Output of a DFT surrogate for possibly hypothetical materials (not calculations):

monoclinic Sr₆Hf₃AlVO₁₈ (space group C2/c)
functional: ML-r²SCAN+rVV10
bulk modulus K: 169 GPa

Ti3Ir on 3C-SiC(001)
functional: ML-r²SCAN with HSE06 band edges
remark: this method failed a lab check
Schottky barrier Φn: 0.2 eV